CrIr4Ni [P4_2mc] | ML-DFT-r2SCAN | elastic stiffness C66 164.0 GPa
La6BTe5 [P2/m] | ML-r2SCAN+rVV10 | interband ε_2 at 1.5 eV 5.59